Estimates from a network trained on simulations for known or invented materials (not first-principles results)

When orthorhombic YSi(010) on an α-SrTa2O6(001) substrate is calculated with ML-r2SCAN+rVV10 (remark: this method failed a lab check), the work of separation (WoS) is 1.41 J m-2. When Mn3Rb2S4 in Ibam is calculated with ML-r2SCAN+rVV10 and HSE06, the high-frequency dielectric constant is 4.21.